Estimated by a model fitted to DFT

ML-predicted r²SCAN+rVV10 gives P63/mmc PtSb(10-10) on I4/mcm CoSn2(100) a work of interfacial separation of 1.21 J m⁻².
ML-predicted r²SCAN+rVV10 gives orthorhombic GeS (100) grown on chalcopyrite CuInTe2 (001) a work of interfacial separation of 0.26 J m⁻².